Ge2TiReO6 (C2/m)
functional: ML-HSE06
predicted E_gap: 1.46 eV

monoclinic Bi₃Cr₄TeSe₁₀ (P2₁/m, No. 11)
functional: ML-HSE06
predicted E_gap: 0.05 eV

monoclinic In₂TlMn₃RbCs₂Cl₁₂ (Pm, No. 6)
functional: ML-HSE06
predicted E_gap: 3.88 eV

rhombohedral strontium gallate (R3̄m, No. 166)
functional: ML-HSE06
predicted E_gap: 3.68 eV

Sm3WO6Cl3 (P63/m)
functional: ML-HSE06
remark: 4f levels left out
predicted E_gap: 4.34 eV

monoclinic Fe₁₂Ta₄Zr₂Te₄As₉ (Pm, No. 6)
functional: ML-HSE06
predicted E_gap: 0.00 eV

SrCaAsI (R3m)
functional: ML-HSE06
predicted E_gap: 2.19 eV

tetragonal HgLiRbS₂ (I4̄m2, No. 119)
functional: ML-HSE06
predicted E_gap: 2.02 eV

rhombohedral AlScSe₃ (R3m, No. 160)
functional: ML-HSE06
predicted E_gap: 1.99 eV

Na3SrAg3F8 (Cmme)
functional: ML-HSE06
predicted E_gap: 3.45 eV

NaPt3O4 (Pm-3n)
functional: ML-HSE06
predicted E_gap: 0.00 eV

cubic RuCSe (P2₁3, No. 198)
functional: ML-DD-r2SCANH with spin-orbit coupling
predicted E_gap: 1.07 eV

triclinic C₁₁H₁₂FIN₄O₃ (P1, No. 1)
functional: ML-HSE06
predicted E_gap: 3.92 eV

Li3ScP2 (P-3m1)
functional: ML-HSE06
predicted E_gap: 0.50 eV

monoclinic Ni₂PH₁₉C₁₄O (C2/c, No. 15)
functional: ML-HSE06
predicted E_gap: 3.58 eV

orthorhombic TlNi₆F₁₁ (Amm2, No. 38)
functional: ML-HSE06
predicted E_gap: 4.41 eV

orthorhombic PrO₄N (Aem2, No. 39)
functional: ML-HSE06
remark: 4f levels left out
predicted E_gap: 4.56 eV

tetragonal AuLaAsF (P4/nmm, No. 129)
functional: ML-HSE06
predicted E_gap: 0.00 eV

orthorhombic Hf₂AuS₄ (Fdd2, No. 43)
functional: ML-HSE06
predicted E_gap: 0.00 eV

HfMg2Mn6Ge4Pd12 (P-4m2)
functional: ML-HSE06
predicted E_gap: 0.00 eV

monoclinic WAlLa₂N₅ (P2₁/c, No. 14)
functional: ML-DD-r2SCANH with spin-orbit coupling
predicted E_gap: 3.31 eV

langbeinite-type Be₃Ca₂Rb₂F₁₂
functional: ML-DD-RSH-CAM with spin-orbit coupling
predicted E_gap: 11.26 eV

monoclinic CeSe₂S (P2₁/m, No. 11)
functional: ML-HSE06
predicted E_gap: 1.12 eV

Li2CoAlO4 (C2/m)
functional: ML-HSE06
predicted E_gap: 4.55 eV

tetragonal Sr₉Na₂Sb₄Br₁₄ (P4̄, No. 81)
functional: ML-HSE06
predicted E_gap: 1.48 eV

monoclinic Ga₂CuBr₈ (C2/m, No. 12)
functional: ML-HSE06
predicted E_gap: 2.06 eV

cubic Be₇HgS₈ (I2₁3, No. 199)
functional: ML-HSE06
predicted E_gap: 3.54 eV

Sm4C3O12 (P-1)
functional: ML-HSE06
remark: 4f levels left out
predicted E_gap: 6.43 eV

orthorhombic Gd₅Ge₂P₃S₅ (Pnma, No. 62)
functional: ML-evGW0
predicted E_gap: 0.89 eV

monoclinic Al₃B₄SbMoO₁₅ (P2/m, No. 10)
functional: ML-GW (G0W0@r2SCAN)
predicted E_gap: 2.89 eV

triclinic Nb₇RuK₂₄O₂₈ (P1, No. 1)
functional: ML-HSE06
predicted E_gap: 1.63 eV

monoclinic C₁₀H₁₈I₂O₄Sn (C2/c, No. 15)
functional: ML-HSE06
predicted E_gap: 4.42 eV